# Values estimated by a neural network for real and hypothetical materials (not simulated directly)

ML-hybrid DFT (HSE06) run on AlCrTeSe5 (P2_1/c) finished: predicted minimum direct band gap with spin-orbit coupling = 1.20 eV
ML-r2SCAN+rVV10 run on Pr2NiSb2 (I-42d) finished: ε″ (interband, 2 eV) = 13.9
ML-DFT (r2SCAN) run on Y6BiAs6 (Imm2) finished: reflectance at 633 nm = 35.8 %
ML-DFT (r2SCAN) run on Li2In2SiS6 (Cc) finished: ε_ion = 4.07
ML-r2SCAN+rVV10 run on a-W48Ga10Te42 (remark: a learned potential made the glass) finished: average bond distance = 2.740 Å
ML-r2SCAN+U run on GdAlTcO6 (P21/m) finished: energy separation to the next valence band of the same spin = 0.008 eV
ML-DFT (r2SCAN) run on BiYIr2Al (Imm2) finished: E_coh (SOC) = 5.13 eV atom⁻¹
ML-DFT (r2SCAN) run on YMnAl2 (Cmcm) finished: ratio of bulk to shear moduli (K/G) = 1.33